formula, space group, case, functional, remark, result
ordered Sr0.5Ca1.5Pd, No. 12, -, ML-r2SCAN+rVV10, -, bulk modulus 27.0 GPa
ordered Cd0.25Zn0.75S, No. 215, "gold substitutional on zinc (Au_Zn), at the allowed chemical potentials that minimize its formation energy", ML-r2SCAN with HSE06 band edges, further charges may be stable, E_form (EF at midgap) 0.83 eV
C28H22Cl2N2, No. 2, -, ML-r2SCAN+rVV10, -, effective mass of holes 5.9 m_e
Ga3S4, No. 227, (211) slab, ML-r2SCAN meta-GGA, -, surface energy γ 0.08 J/m²
LiNbO3, No. 160, "(11-20) slab, from the bulk band edges", ML-r2SCAN+U, -, ionization potential (IP) 7.93 eV
BaN2F, No. 59, -, ML-r2SCAN meta-GGA, -, formation energy -1.78 eV atom⁻¹
Li2Rh2NpS6, No. 197, -, ML-r2SCAN meta-GGA, -, formation energy -1.19 eV atom⁻¹
Rh7Al3, No. 12, (100) slab, ML-r2SCAN meta-GGA, -, work function 4.51 eV
"In0.5Al0.1875Ga0.3125As/Cd0.5625Mg0.4375S0.6875Te0.3125 interface, pseudomorphic on GaAs(001)", -, -, ML-HSE06+SOC, this method failed a lab check, VBO (In0.5Al0.1875Ga0.3125As relative to Cd0.5625Mg0.4375S0.6875Te0.3125) 0.63 eV
Ta2MnNi3, No. 194, (10-10) slab, ML-r2SCAN meta-GGA, -, surface energy γ 2.69 J/m²
HgCrS2, No. 129, -, ML-HSE06 hybrid DFT, -, estimated energy gap 0.00 eV
Ca2HgO2Cl2, No. 12, -, ML-HSEsol, without LO-TO splitting, top zone-centre optical mode 660 1/cm
amorphous Hf56Ba44 oxynitride with 85% N, -, -, ML-r2SCAN+rVV10, a learned potential made the glass, Young's modulus E 68 GPa
Pb(001) on Sc2Si2O7(111) (thortveitite structure), -, -, ML-r2SCAN+rVV10 with HSE06 band edges, -, Schottky barrier to the conduction band 2.07 eV
Nb6Co16Si7, No. 225, (100) slab, ML-r2SCAN meta-GGA, -, work function 4.58 eV
CaY3Ti4O12, Pm, "neutral O vacancy, O-rich", ML-r2SCAN meta-GGA, -, E_form 6.53 eV